Surrogate-model predictions for materials that may not exist (not calculations):

| compound | symmetry | case | functional | remark | result |
|---|---|---|---|---|---|
| Y5Hf3N8 | P4/mmm | - | ML-r²SCAN, quasi-harmonic to first order | - | average linear CTE at 300 K (r2SCAN) 7.2 ppm/K |
| amorphous Zr0.6Zn0.4O1.6 on 4H-SiC | - | - | ML-r²SCAN with hybrid band edges | a learned potential made the glass; this method failed a lab check | ΔEc (Zr0.6Zn0.4O1.6 minus 4H-SiC) 0.13 eV |
| SnB4O7 | Pmn21 | at 300 K | ML-DFT (r2SCAN) | - | isotopically pure κph 7.5 W/m·K |
| melt-quenched amorphous Ge–Te–Se (11 at.% Ge, 11 at.% Te and 78 at.% Se) | - | - | an ML model of a learned potential | - | ρ 4.27 g/cm³ |
| pyrochlore Er2Sn2O7 | - | temperature: 300 K | ML-DFT (r2SCAN) | - | isotopically pure κph 3.04 W/m·K |
| Mg4Hg8Te9Se3 | P31m | - | ML-DFT (r2SCAN) | - | high-frequency dielectric constant ε∞ 9.8 |
| bilayer CuC6Mg6H4As2 | - | - | ML-r²SCAN+rVV10 | this method failed a lab check | work of separation 0.341 J/m2 |
| ZrIr2 on top of ZnS(110) | - | - | ML-DFT (r2SCAN) | - | interfacial energy γ 0.69 J/m2 |
| CsIO4 | Pnma | - | ML-r²SCAN and HSE06 | - | high-frequency dielectric constant ε∞ 2.39 |
| ScSb(100)/CdP2(100) junction | - | - | ML-r²SCAN+rVV10 | this method failed a lab check | work of separation 0.64 J/m2 |
| barium nickel fluoride (Ba6Ni7F26) | Immm | - | ML-DFT (r2SCAN) | - | hole eff. mass 20.7 m0 |
| Ca-terminated CaSnO3(010)–Au(111) interface | - | - | ML-r²SCAN+rVV10 with HSE06 band edges | - | Schottky barrier to the conduction band 1.62 eV |